- AlSi in Pnma, neutral Si monovacancy (V_Si), under silicon-rich conditions: ML-DFT-r2SCAN ΔE_f 1.25 eV
- beryllium dichloride in Ibam, Ga at the Be position (Ga_Be), defect formation energy minimized over growth conditions: ML-r2SCAN+rVV10 with HSE06 band edges (remark: further charges may be stable) formation energy (E_F = E_g/2) 1.73 eV
- I4/mmm Gd2BiO2(001) on I-42d CuInS2(110): ML-r2SCAN+rVV10 with HSE06 band edges (remark: this method failed a lab check; 4f levels left out) Schottky barrier to the conduction band -0.09 eV
- As11Te18 in P1: ML-r2SCAN+rVV10 free-carrier plasma frequency 1.19 eV
- AlTiTaO6 in Pnc2: ML-DFT-HSE06 ion-clamped dielectric constant 4.67
- TiMnAl2NiAgPt2 in Amm2: ML-DFT-r2SCAN G-modulus 53 GPa
- SrBa2SnTe4 in Cm: ML-DFT-r2SCAN B_0 27.9 GPa
- InAs1−xPx (x = 0.5625)/In0.125Al0.8125Ga0.0625As0.5Sb0.5 heterojunction, (001) orientation, at the in-plane lattice constant of GaAs: ML-HSE06 + spin-orbit coupling (remark: this method failed a lab check) valence band step from In0.125Al0.8125Ga0.0625As0.5Sb0.5 to InAs0.4375P0.5625 -0.33 eV
- HfRhSn in P-62m, (11-21) surface: ML-DFT-r2SCAN E_surf 1.36 J/m²
- Se39Te25Ge23Si13 glass: ML-r2SCAN+rVV10 (remark: a learned potential made the glass) Young's modulus E 18.1 GPa
- Sr4Zr3TiO12 in P-1, Nb on Ti's site: ML-r2SCAN with HSE06 band edges (remark: further charges may be stable) (-1/0) charge transition level above the VBM 4.24 eV
- Hf0.37Zr0.34Si0.29O0.8N0.8 glass: ML-r2SCAN+rVV10 (remark: a learned potential made the glass) Young's modulus E 151 GPa
- P42/mnm IrO2(100) on P-4m2 AlGaAs2(100) [zincblende (110)]: ML-r2SCAN+rVV10 with HSE06 band edges (remark: this method failed a lab check) Schottky barrier to the conduction band 1.28 eV
- Sr3Te2PbSeIF13 in Pm: ML-DFT-r2SCAN hole effective mass m_h* 3.3 m0
- CuPd(110) bonded to HfSiO4(100) (zircon structure): ML-r2SCAN+rVV10 with HSE06 band edges Schottky barrier to the conduction band 3.00 eV
- ReK2Cl4F2 in I4/mmm: ML-r2SCAN+rVV10 electron effective mass 17.3 m0
- Cu(111) on ZnTiO3(0001) (ilmenite structure): ML-r2SCAN+rVV10 with HSE06 band edges Schottky barrier to the conduction band 2.17 eV
- Ta2O5-TiO2 glass (31.9 mol% TiO2, balance Ta2O5): ML-r2SCAN+rVV10 (remark: a learned potential made the glass) energy of formation -3.08 eV atom⁻¹
- La6IO12 in R-3: ML-r2SCAN+rVV10 predicted band gap E_g 0.07 eV
- YSrKBr6 in P-31c: ML-r2SCAN+rVV10 electron effective mass 6.4 m0
- LaScC2 in Pnma, (301) surface: ML-DFT-r2SCAN work function 2.67 eV
- HfO2-SiO2-Y2O3 glass (23.5 mol% SiO2 and 2 mol% Y2O3, balance HfO2): ML-DFT-r2SCAN (remark: a learned potential made the glass) ε_s 14.5
- AlCa2AsO6 in P2_1/c: ML-DFT-r2SCAN G-modulus 123 GPa
- CaSr3O4 in Imm2, B at the O position (B_O): ML-DFT-HSE06 (remark: further charges may be stable) (0/+1) charge transition level above the VBM 2.53 eV